A fitted model's guesses for possibly hypothetical materials (not calculations):

ML-r²SCAN predicts that CoZrHf₃ (F222) (remark: without LO-TO splitting) has a highest phonon wavenumber at q = 0 (without LO–TO splitting) of 209 cm⁻¹.
ML-r²SCAN0 predicts that Ag₅Ge₂F₁₂ (P-62m) (remark: without LO-TO splitting) has a highest phonon wavenumber at q = 0 (without LO–TO splitting) of 651 cm⁻¹.
ML-r²SCAN gives Si2Ru2O7 (Fd-3m) (remark: without LO-TO splitting) a highest phonon wavenumber at q = 0 (without LO–TO splitting) of 863 cm⁻¹.
ML-r²SCAN gives BiAl₂LuLaLiO₉ (P2₁/m) (remark: without LO-TO splitting) a highest phonon wavenumber at q = 0 (without LO–TO splitting) of 729 cm⁻¹.
ML-HSE gives scheelite HfGeO₄ (remark: without LO-TO splitting) a highest phonon wavenumber at q = 0 (without LO–TO splitting) of 812 cm⁻¹.
ML-r²SCAN+rVV10 predicts that Bi₅Fr₃As₂S₁₄ (I4₁/a) (remark: without LO-TO splitting) has a highest phonon wavenumber at q = 0 (without LO–TO splitting) of 407 cm⁻¹.
ML-r²SCAN predicts that AuBiS₂ (P3m1) (remark: without LO-TO splitting) has a highest phonon wavenumber at q = 0 (without LO–TO splitting) of 343 cm⁻¹.
ML-r²SCAN0 gives BiCs₃F₆ (I4/mmm) (remark: without LO-TO splitting) a highest phonon wavenumber at q = 0 (without LO–TO splitting) of 436 cm⁻¹.
ML-r²SCAN predicts that ScBS3 (P21/c) (remark: without LO-TO splitting) has a highest phonon wavenumber at q = 0 (without LO–TO splitting) of 851 cm⁻¹.
ML-r²SCAN predicts that GdAlF6 (Pmm2) (remark: without LO-TO splitting) has a highest phonon wavenumber at q = 0 (without LO–TO splitting) of 667 cm⁻¹.
ML-r²SCANh predicts that Sn₃ZnCu₃As₆Se (R3) (remark: without LO-TO splitting) has a highest phonon wavenumber at q = 0 (without LO–TO splitting) of 251 cm⁻¹.
ML-r²SCAN+U gives Ti₈NaO₁₃ (R-3) (remark: without LO-TO splitting) a highest phonon wavenumber at q = 0 (without LO–TO splitting) of 707 cm⁻¹.
ML-r²SCAN gives BiRu (Pnma) (remark: without LO-TO splitting) a highest phonon wavenumber at q = 0 (without LO–TO splitting) of 207 cm⁻¹.
ML-r²SCAN predicts that Li₃GeF₇ (Cm) (remark: without LO-TO splitting) has a highest phonon wavenumber at q = 0 (without LO–TO splitting) of 677 cm⁻¹.
ML-r²SCAN gives Nb₈HfBAs₆ (P2₁3) (remark: without LO-TO splitting) a highest phonon wavenumber at q = 0 (without LO–TO splitting) of 506 cm⁻¹.
ML-r²SCAN gives ReSb₇Te₁₆F₄₈ (P1) (remark: without LO-TO splitting) a highest phonon wavenumber at q = 0 (without LO–TO splitting) of 645 cm⁻¹.
ML-r²SCAN predicts that NiSi (Pm-3m) (remark: without LO-TO splitting) has a highest phonon wavenumber at q = 0 (without LO–TO splitting) of 263 cm⁻¹.
ML-r²SCAN+U predicts that OsLuBa₂O₆ (Fm-3m) (remark: without LO-TO splitting) has a highest phonon wavenumber at q = 0 (without LO–TO splitting) of 797 cm⁻¹.
ML-r²SCAN gives CrBe₃O₄F (I4/mcm) (remark: without LO-TO splitting) a highest phonon wavenumber at q = 0 (without LO–TO splitting) of 942 cm⁻¹.
ML-r²SCAN gives TcBe₃CuO₅ (P2₁2₁2₁) (remark: without LO-TO splitting) a highest phonon wavenumber at q = 0 (without LO–TO splitting) of 938 cm⁻¹.
ML-r²SCAN+U gives In₄O₁₁As₂ (P-1) (remark: without LO-TO splitting) a highest phonon wavenumber at q = 0 (without LO–TO splitting) of 887 cm⁻¹.
ML-r²SCANh gives Hg₂Ag₃InSc₂Te₈ (P-1) (remark: without LO-TO splitting) a highest phonon wavenumber at q = 0 (without LO–TO splitting) of 228 cm⁻¹.
ML-r²SCAN predicts that pyrochlore TaKO₃ (remark: without LO-TO splitting) has a highest phonon wavenumber at q = 0 (without LO–TO splitting) of 885 cm⁻¹.
ML-PBE0 gives KScTi2O6 (Pmc21) (remark: without LO-TO splitting) a highest phonon wavenumber at q = 0 (without LO–TO splitting) of 841 cm⁻¹.
ML-r²SCAN+U gives MnSrGeO₅ (Pnnm) (remark: without LO-TO splitting) a highest phonon wavenumber at q = 0 (without LO–TO splitting) of 828 cm⁻¹.
ML-r²SCAN gives KOH (P2₁/c) (remark: without LO-TO splitting) a highest phonon wavenumber at q = 0 (without LO–TO splitting) of 3606 cm⁻¹.
ML-r²SCAN predicts that MgBa₂Si₂O₇ (P-1) (remark: without LO-TO splitting) has a highest phonon wavenumber at q = 0 (without LO–TO splitting) of 1007 cm⁻¹.
ML-r²SCAN+rVV10 gives Ge₂S₃ (Pnma) (remark: without LO-TO splitting) a highest phonon wavenumber at q = 0 (without LO–TO splitting) of 377 cm⁻¹.
ML-r²SCAN+U predicts that NiSr₄O₅ (P-3m1) (remark: without LO-TO splitting) has a highest phonon wavenumber at q = 0 (without LO–TO splitting) of 496 cm⁻¹.
ML-r²SCAN+rVV10 gives Si₄H₅LiO₆ (P2₁) (remark: without LO-TO splitting) a highest phonon wavenumber at q = 0 (without LO–TO splitting) of 2488 cm⁻¹.
ML-r²SCAN gives ReO₂ (Pbca) (remark: without LO-TO splitting) a highest phonon wavenumber at q = 0 (without LO–TO splitting) of 812 cm⁻¹.
ML-r²SCAN predicts that Cu₂Zn₄O (Fd-3m) (remark: without LO-TO splitting) has a highest phonon wavenumber at q = 0 (without LO–TO splitting) of 419 cm⁻¹.